# ML estimates for possibly hypothetical materials

Task: estimate the ML-r²SCAN with HSE06 band edges result for Co on P's site in BP (P63mc) (in the growth that favours it most) (remark: further charges may be stable).
Answer: formation energy (E_F = E_g/2) 3.2 eV

Task: estimate the ML-r²SCAN with HSE06 band edges result for P_{Se} in trigonal lanthanum oxyselenide (P3̄m1, trigonal) (growth conditions most conducive to defect formation) (remark: further charges may be stable).
Answer: formation energy (E_F = E_g/2) 0.5 eV